Surrogate-model predictions for real and hypothetical materials (not calculations).

* glassy Ga–As–S (8 at.% Ga, 10 at.% As and 82 at.% S): ML-r²SCAN+D3 (remark: a learned potential made the glass) formation energy -0.07 eV/atom
* Ti3C2N (P-3m1), (0001) surface: an ML model of the study of adsorption in HSE06+D4 (starting from r²SCAN's structures) adsorption energy of H by HSE06+D4 -1.17 eV
* Zr3Si7Cu2 (R-3m): ML-r2SCAN plasma frequency 2.95 eV
* Ba3Si2As4 (C2/c), S on As's site: ML-HSE06 (remark: further charges may be stable) transition level above valence band (0/-1) 1.47 eV
* NiTi7O16 (P21/m), vacancy on the oxygen sublattice (VO): ML-DD-RSH-CAM (remark: further charges may be stable) transition level above valence band (+1/0) 2.36 eV
* Zr(10-10) contact to single-layer SnS: ML-r²SCAN+rVV10 unrelaxed work of separation 4.87 J/m²
* SrTe2O5 (P21/c), native tellurium interstitial (Te_{i}): ML-r²SCAN with HSE06 band edges (remark: further charges may be stable) transition level above valence band (0/-1) 2.95 eV
* RaAl2Ni2S6 (Cmcm): ML-r²SCAN+rVV10 mean electron effective mass 3.2 m_e
* ordered ZrTe1.5Se0.5 (P-3m1): ML-r²SCAN+rVV10 bulk modulus 27.9 GPa
* GaBMo4Pd (Pm): ML-r2SCAN bulk modulus 236 GPa
* Zr2Pd on ZnO(0001): ML-r²SCAN with HSE06 band edges (remark: this method failed a lab check) electron barrier -0.38 eV
* CaCd2Sb2 (P-3m1): ML-HSE06 electronic permittivity 12.5
* ZrO2–LaHf interface: ML-r2SCAN (remark: a learned potential made the glass) unrelaxed work of separation 3.65 J/m²
* hafnium (Hf) (P63/mmc), single cobalt impurity atom: ML-r2SCAN heat of solution from its element 1.07 eV
* KTaTeO6 (Ima2): ML-r2SCAN mean lattice thermal conductivity with one isotope of each element at 300 K by the Boltzmann equation in r2SCAN 2.31 W/(m K)
* Rb3P6N11 (P4132): ML-r2SCAN hole mass 2.45 m_e
* Li6YSb3 (R-3m): ML-r²SCAN+rVV10 mean lattice thermal conductivity with one isotope of each element at 300 K by the Boltzmann equation in r2SCAN 2.18 W/(m K)
* a-Al–O–N (42.6 at.% Al, 44.2 at.% O and 13.2 at.% N): ML-r2SCAN (remark: a learned potential made the glass) static dielectric constant 9.0
* In0.25Ga0.75As0.9375P0.0625/AlAs heterostructure, (110) orientation, at the in-plane lattice constant of GaAs: ML-HSE06+SOC (remark: this method failed a lab check) hole barrier from the first layer into the second 0.67 eV
* SrBiLiOSe2 (P21/m): ML-r2SCAN (remark: without LO-TO splitting) highest zone-center phonon frequency 649 cm-1
* amorphous Fe72Hf10Zr18: ML-r2SCAN (remark: a learned potential made the glass; the modulus is about 15% above a fully relaxed glass's) Young's modulus 114 GPa
* Na2GaBO4 (R3m): ML-r2SCAN static dielectric constant 6.48
* Mo4InB4 (Pmmn), Mo migration by the vacancy mechanism, path: the easiest: ML-r²SCAN on a learned potential's paths migration barrier 3.07 eV
* zinc sulfide (ZnS) (F-43m), magnesium at the zinc position (MgZn): ML-HSE06 (remark: further charges may be stable) transition level above valence band (0/-1) 3.70 eV